Estimates for ideal, clean interfaces

{"compound": "P4/nmm ZrS(001) on P4/mmm Ba2Nb5O9(001)", "method": "ML-predicted r²SCAN+rVV10", "work of separation [J/m²]": 0.95}
{"compound": "Si(100) [Fd-3m]/CaZrO3(100) [Pnma] stack", "method": "ML-predicted r²SCAN+rVV10", "work of separation [J/m²]": 1.72}
{"compound": "Fm-3m HfB12(100) on P63/m Nb3Te4(10-10)", "method": "ML-predicted r²SCAN+rVV10", "work of separation [J/m²]": 1.73}
{"compound": "V3Ge(110) [Pm-3n]/YB2(11-20) [P6/mmm] stack", "method": "ML-predicted r²SCAN+rVV10", "work of separation [J/m²]": 4.09}
{"compound": "P6/mmm AlB2(10-11) on R-3m NaRhO2(0001)", "method": "ML-predicted r²SCAN+rVV10", "remark": "this method failed a lab check: work of separation", "work of separation [J/m²]": 0.8}
{"compound": "MoN(10-10) [P63mc]/CdSe(100) [F-43m] stack", "method": "ML-predicted r²SCAN+rVV10", "remark": "this method failed a lab check: work of separation", "work of separation [J/m²]": 1.25}
{"compound": "Cmcm Sr3Sn2O7(100) on R-3 CaSnO3(01-12)", "method": "ML-predicted r²SCAN+rVV10", "work of separation [J/m²]": 2.03}
{"compound": "I4/mmm Pa(101) on Pbca HfO2(010)", "method": "ML-predicted r²SCAN+rVV10", "remark": "this method failed a lab check: work of separation", "work of separation [J/m²]": 2.84}
{"compound": "P63/mmc Zr3Al3C5(0001) on R-3m Ba3As2O8(0001)", "method": "ML-predicted r²SCAN+rVV10", "remark": "this method failed a lab check: work of separation", "work of separation [J/m²]": 0.76}
{"compound": "Pnma MoO3(100) on P21/c La2SiO5(100)", "method": "ML-predicted r²SCAN+rVV10", "work of separation [J/m²]": 0.49}
{"compound": "AgMg(110) on N-terminated TaN(0001) (tungsten carbide type)", "method": "ML-predicted r²SCAN+rVV10", "remark": "this method has passed no lab check, and failed one on pairs that react", "work of separation [J/m²]": 3.34}
{"compound": "Pt3Ge(112) [I4/mcm]/CdP2(100) [Pna21] stack", "method": "ML-predicted r²SCAN+rVV10", "remark": "this method failed a lab check: work of separation", "work of separation [J/m²]": 1.75}
{"compound": "Sr(111) on orthorhombic perovskite-type NaTaO3(120)", "method": "ML-predicted r²SCAN+rVV10", "remark": "this method failed a lab check: a work of adhesion's change between two substrates", "work of separation [J/m²]": 1.14}
{"compound": "Ti(0001) on lithiophosphate-type Li3PO4(110)", "method": "ML-predicted r²SCAN+rVV10", "remark": "this method failed a lab check: a work of adhesion's change between two substrates", "work of separation [J/m²]": 0.98}
{"compound": "TiIr3(111) [Pm-3m]/Fe(111) [Im-3m] stack", "method": "ML-predicted r²SCAN+rVV10", "work of separation [J/m²]": 4.2}
{"compound": "LaSF(001) [P4/nmm]/Si3Ge(110) [P-4m2] [diamond structure (100)] stack", "method": "ML-predicted r²SCAN+rVV10", "work of separation [J/m²]": 0.99}
{"compound": "Pt(111) [Fm-3m]/Ti2O3(01-12) [R-3c] stack", "method": "ML-predicted r²SCAN+rVV10", "work of separation [J/m²]": 3.1}
{"compound": "Ni(001) on Pt-terminated delafossite-type PtCoO2(0001)", "method": "ML-predicted r²SCAN+rVV10", "remark": "this method has passed no lab check, and failed one on pairs that react", "work of separation [J/m²]": 5.83}
{"compound": "SrGa4(101) [I4/mmm]/Y5Ge3(10-10) [P63/mcm] stack", "method": "ML-predicted r²SCAN+rVV10", "work of separation [J/m²]": 2.45}
{"compound": "Fm-3m Pt(111) on Pnnm OsAs2(010)", "method": "ML-predicted r²SCAN+rVV10", "remark": "this method failed a lab check: work of separation", "work of separation [J/m²]": 2.99}
{"compound": "BP(110) [F-43m]/Na2S(110) [Fm-3m] stack", "method": "ML-predicted r²SCAN+rVV10", "work of separation [J/m²]": 0.71}
{"compound": "CuPd(110) on AlN(11−20) (wurtzite structure)", "method": "ML-predicted r²SCAN+rVV10", "remark": "this method failed its lab check", "work of separation [J/m²]": 2.2}
{"compound": "NiSb(0001) [P63/mmc]/LaSb(100) [Fm-3m] stack", "method": "ML-predicted r²SCAN+rVV10", "work of separation [J/m²]": 2.22}
{"compound": "InBi(001) [P4/nmm]/HfO2(001) [P42/nmc] stack", "method": "ML-predicted r²SCAN+rVV10", "remark": "this method failed a lab check: work of separation", "work of separation [J/m²]": 0.42}